Machine-learning estimates, not calculations

compound & space group & case & functional & association energy for Be_Hf(-2) + v_O(+2) → Be_Hf–v_O(0) [eV] \\
\hline
monoclinic HfO2 & P21/c & nearest-neighbor pair of the O vacancy and Be substituting for Hf & ML-predicted HSE06 & 2.28 \\